Output of a DFT surrogate for materials that may not exist (not first-principles results)

ML-r²SCAN gives a (112)-oriented surface of La$_{4}$Ti$_{5}$Si$_{4}$S$_{22}$ (C2/m, monoclinic) a γ$_{surf}$ of 0.5 J/m2. ML-r2SCAN and r2SCAN+rVV10 predicts that Na2BeI4 (I-4) has an electronic dielectric constant of 3.4. an ML model of a dielectric-dependent hybrid + spin-orbit coupling predicts that SrSnO$_{3}$/Ba$_{x}$Pb$_{1-x}$SnO$_{3}$ (x = 0.5), pseudomorphic on KNbO$_{3}$(001) (remark: this method failed a lab check) has a valence-band offset (SrSnO$_{3}$ minus Ba$_{0.5}$Pb$_{0.5}$SnO$_{3}$) of -0.8 eV. ML-r²SCAN predicts that amorphous SiO2/HfO2 with an oxide layer of 75% Sr and 25% V (remark: a learned potential made the glass; this method failed a lab check; the HfO2 is largely crystalline) has a Vth change of -0.92 V. ML-r2SCAN+rVV10 predicts that Ti$_{2}$IrTe$_{6}$ (C2/m, monoclinic) has a ΔH$_{f}$ of -0.6 eV/atom. ML-r2SCAN+D4 gives BSiSe (Cmcm, orthorhombic) a ΔH$_{f}$ of -0.2 eV/atom. ML-r²SCAN predicts that CdYON (Pca2$_{1}$, orthorhombic) has an electronic dielectric permittivity ε$_{el}$ (r2SCAN meta-GGA) of 5.4. ML-r2SCAN+rVV10 predicts that 1L PtSe$_{2}$ in contact with MoSi$_{2}$(110) has an unrelaxed work of separation W$_{sep}$ of 1.1 J/m2. ML-GGA-PBEsol predicts that Tl$_{2}$HgZnInTa$_{3}$O$_{14}$ (C2/c, monoclinic) has a shear modulus G of 60 GPa. an ML model of a dielectric-dependent hybrid + spin-orbit coupling predicts that β-Al0.25In0.25Ga1.5O3/β-Al1.5In0.5O3 on β-Ga2O3(−201) (remark: this method failed a lab check) has a valence-band offset (β-Al$_{0.25}$In$_{0.25}$Ga$_{1.5}$O$_{3}$ minus β-Al$_{1.5}$In$_{0.5}$O$_{3}$) of 0.2 eV. ML-G0W0 with spin-orbit coupling predicts that K$_{2}$InAlSn$_{4}$ (Cc, monoclinic) has an estimated VBM–CBM gap of 0.8 eV. ML-r2SCAN with HSE06 band edges gives H at an interstitial site ($\mathrm{H_{i}}$) in K$_{2}$Ir(IO$_{3}$)$_{6}$ (R-3, rhombohedral) (under the most favorable growth conditions for the defect) (remark: further charges may be stable) a formation energy with the Fermi level at midgap of 0.4 eV.